Surrogate-model predictions for materials that may not exist (not first-principles results)

amorphous Ta51Ga40Ba9 oxynitride with 16% N by ML-r2SCAN (remark: a learned potential made the glass) -> estimated bandgap energy with band tails included 3.07 eV
amorphous Ga10As31Sb7Te36Se16 by ML-r²SCAN+D3 (remark: a learned potential made the glass) -> estimated bandgap without tail states 1.17 eV
amorphous 77.4SiO2·7.5Al2O3·15.1TiO2 by ML-r2SCAN (remark: a learned potential made the glass) -> estimated bandgap energy with band tails included 3.32 eV
amorphous 50.5Y2O3·26.6La2O3·16.5SiO2·6.4Ta2O5 by ML-HSE06 (remark: a learned potential made the glass) -> estimated bandgap energy with band tails included 5.04 eV